Properties predicted by machine learning for possibly hypothetical materials (not simulated directly)

ML-r2SCAN+rVV10 with HSE06 band edges run on MgMoN2(10-10)/ThO2(111) heterointerface finished: valence band offset (MgMoN2 relative to ThO2) = 4.41 eV
ML-r2SCAN+rVV10 with HSE06 band edges run on MnS(100)/Te2O5(100) heterointerface, coincidence cell 3 finished: valence band offset (MnS relative to Te2O5) = 1.99 eV
ML-r2SCAN+rVV10 with HSE06 band edges run on I-42m Cu2HgGeS4(001) on I4mm Pb2ZrTiO6(110) [perovskite (100)] finished: valence band offset (Cu2HgGeS4 relative to Pb2ZrTiO6) = 0.45 eV
ML-r2SCAN+rVV10 with HSE06 band edges run on Fm-3m BaO(100) on I4/mmm CaO2(001) finished: valence band offset (BaO relative to CaO2) = 1.83 eV